ML-HSE06 + SOC predicts that the interface of In<sub>0.4375</sub>Al<sub>0.25</sub>Ga<sub>0.3125</sub>P with Cd<sub>0.1875</sub>Mg<sub>0.8125</sub>Se<sub>0.9375</sub>Te<sub>0.0625</sub> on Zn<sub>0.1875</sub>Cd<sub>0.8125</sub>Se(001) (remark: this method failed a lab check) has a conduction band offset of the second layer with respect to the first layer of 0.19 eV.
ML-r2SCAN+rVV10 gives non-crystalline 67SiO<sub>2</sub>-23CaO-10ZnO (mol%) (remark: a learned potential made the glass) a density ρ of 2.74 g cm⁻³.
ML-r²SCAN predicts that Ga<sub>2</sub>CuNi<sub>3</sub> (space group #164) has an estimated energy gap of 0.00 eV.
ML-r²SCAN gives MnBi<sub>2</sub>SbO<sub>8</sub>(010) surface (space group #65) a r2SCAN-calculated oxygen adsorption energy ΔE_O of 3.23 eV.
ML-r²SCAN gives CoLi<sub>2</sub>GeSeS<sub>4</sub> (space group #5) (evaluated at temperature T = 300 K) a lattice thermal conductivity κ<sub>pure</sub> of isotopically pure material of 4.0 W/(m·K).
ML-r²SCAN predicts that PtCo<sub>2</sub>(331) surface (space group #227) has a vacuum work function of 4.68 eV.
ML-r²SCAN gives AuSe<sub>2</sub> (space group #205) a modulus of elasticity in shear of 18.4 GPa.
ML-r²SCAN predicts that WSc4OsC3 (space group P-6m2) has a modulus of elasticity in shear of 81 GPa.
ML-r2SCAN+rVV10 gives Sr<sub>2</sub>Si<sub>5</sub>N<sub>8</sub> (space group #62) a formation enthalpy of -1.46 eV per atom.
ML-r2SCAN+rVV10 with HSE06 band edges predicts that a Co(0001) coating on BaO-terminated cubic perovskite-type BaSnO<sub>3</sub>(001) has an electron Schottky barrier of -0.41 eV.
ML-r²SCAN predicts that Sc<sub>2</sub>Na<sub>2</sub>GeS<sub>6</sub> (space group #9) has a r2SCAN electronic dielectric constant of 5.18.
ML-rev-vdW-DF2 predicts that TiSeZn<sub>2</sub> (space group #11) has a formation enthalpy of -0.50 eV per atom.